{"formula": "Ga2AcCaLi3P4", "sg": "P-1, No. 2", "xc": "ML-r²SCAN", "effective mass (holes) [m_0]": 0.6}
{"formula": "Na3KSiO4", "sg": "P-1, No. 2", "xc": "ML-r²SCAN", "effective mass (holes) [m_0]": 13}
{"formula": "Pt6H10CuLi2O11", "sg": "P-1, No. 2", "xc": "ML-r2SCAN+rVV10", "effective mass (holes) [m_0]": 6}
{"formula": "FeV2Ta4O17", "sg": "P1, No. 1", "xc": "ML-r2SCAN+U", "effective mass (holes) [m_0]": 6}
{"formula": "TaNa3H8", "sg": "C2/c, No. 15", "xc": "ML-r²SCAN", "effective mass (holes) [m_0]": 4}
{"formula": "ordered TlI0.8Br0.2", "sg": "Immm, No. 71", "xc": "ML-r2SCAN+rVV10", "effective mass (holes) [m_0]": 0.4}
{"formula": "BeSi4As3", "sg": "Cmc21, No. 36", "xc": "ML-r2SCAN+rVV10", "effective mass (holes) [m_0]": 0.5}
{"formula": "V2LiO5", "sg": "Pmn21, No. 31", "xc": "ML-r2SCAN+U", "effective mass (holes) [m_0]": 11}